crystal; symmetry; theory; longitudinal acoustic velocity [km/s]
cubic MgZrPdAl; F-43m, cubic; ML-r²SCAN; 5.4
hexagonal La5Ga9; P63mc, hexagonal; ML-r²SCAN; 4.2
cubic LiZrCu7Bi2Sb2Se12; P-43m, cubic; ML-r2SCAN+rVV10; 3.5
tetragonal Sc2RhPd; P4/mmm, tetragonal; ML-r²SCAN; 5.1
tetragonal La12TiAu3; P4/mmm, tetragonal; ML-r²SCAN; 2.8
Ce2TaC2; P42/mnm; ML-r²SCAN; 4.7
Ca2In3Al; Cm; ML-r²SCAN; 4.1
monoclinic ZrFe2B2O; Cm, monoclinic; ML-r²SCAN; 7.4
monoclinic Ba3AlTeSe5; Cc, monoclinic; ML-r2SCAN+rVV10; 3.4
rhombohedral Ti4Zr3TaN8; R-3m, rhombohedral; ML-r²SCAN; 8.4
trigonal MgAgPd2Pt; P-3m1, trigonal; ML-r²SCAN; 4.3
monoclinic Mg3Ni4H6F2; Cm, monoclinic; ML-r²SCAN; 5.5
TaNbGe4; C2/m; ML-r²SCAN; 5.8
cubic HgCu3O4; Pm-3n, cubic; ML-r²SCAN; 5.2
VGe4As7; I-42d; ML-r²SCAN; 4.5
cubic MgHfNiIr; F-43m, cubic; ML-r²SCAN; 4.3
hexagonal ordered Cs0.5Rb0.5HgAs; P63/mmc, hexagonal; ML-r2SCAN+rVV10; 2.9
tetragonal Ba4AlAg; P4/mmm, tetragonal; ML-r²SCAN; 2.5
tetragonal BaCu4Te4; I4/m, tetragonal; ML-r²SCAN; 3.2
Mg3AuPd2; R32; ML-r²SCAN; 4.1
hexagonal Co4Ni3Cu; P-6m2, hexagonal; ML-r²SCAN; 6.0
Ir4As3; I-43d; ML-r²SCAN; 4.4
CsAuF6; R-3; ML-r²SCAN; 2.1
Y3Au2Ge7; R-3m; ML-r²SCAN; 4.1
RbNb4Br11; Pmma; ML-r²SCAN; 3.0
YNb; Cmcm; ML-r²SCAN; 4.3
orthorhombic Ca12ZnBi3; Amm2, orthorhombic; ML-r²SCAN; 3.8
Sr2CrPd3Sb4; P-4m2; ML-r²SCAN; 3.8
orthorhombic BaSr4Ga2; Cmmm, orthorhombic; ML-r²SCAN; 3.0
WTc4CoIr2; Amm2; ML-r²SCAN; 5.9
tetragonal Na4SiAs2Se; I-4m2, tetragonal; ML-r²SCAN; 4.3
HfZrTeP; P-6m2; ML-r²SCAN; 4.9